Neural-network predictions for real and hypothetical materials (not calculations).

Q: What does ML-r2SCAN give for LaGe7Te3S9 (space group Pnna)?
A: The incompressibility is 20.6 GPa.

Q: What does ML-r2SCAN give for hexagonal NaSc3As4Pd3 (space group #187)?
A: The ΔHf is -1.03 eV per atom.